In place of calculations or measurements, all entries below give a machine-learned model's estimate of what the named method would yield. Some random noise has been added.

Based on estimated DFT-HSE06, the E<sub>bind</sub> for neutral defects (positive = bound) for an interstitial Co atom complexed with Sb on the Zr site in monoclinic zirconia is estimated at 0.4 eV.
In the case of interstitial Ag next to interstitial O in zinc-blende ZnSe (F-43m), the binding energy Eb (neutral pair from neutral constituents, energy cost of separating the pair) from estimated DFT-HSE06 is about 1.9 eV.
Modelling the Cl_O-H_i associate in monoclinic zirconium dioxide with estimated DFT-HSE06, one finds that the association energy for neutral defects (> 0 is attractive) is 0.2 eV.
Applied to Ti on B's site next to interstitial Pd in h-BN (P63/mmc), estimated DFT-HSE06 gives the binding energy Eb for neutral pair from neutral constituents (positive if bound) as 2.1 eV.
The binding energy (positive if they attract) (between neutral defects) that estimated DFT-HSE06 assigns to the (Ca_Sc–V_Sc) defect complex in C-type Sc2O3 is -1.26 eV.
The estimated DFT-HSE06 binding energy (positive if they attract) (between neutral defects) for the Sb-F pair (Sb_C–F_i) in 4H-silicon carbide (P63mc, no. 186) is 2.84 eV.
Modelling the Scᵢ–Tiᵢ pair in ZnO with estimated DFT-HSE06, one finds that the Eb (positive = bound) for neutral pair from neutral constituents is 0.2 eV.
The binding energy (positive if they attract) (between neutral defects) obtained with estimated DFT-HSE06 for C_{N}–Ta_{B} in h-BN (P63/mmc, No. 194) is 4.52 eV.
The estimated DFT-HSE06 data give the neutral binding energy (referenced to the two isolated neutral defects, positive if pairing is favoured) for the nearest-neighbour pair of Ag occupying one W site and a single Na adatom in 1L WS2 as 1.7 eV.
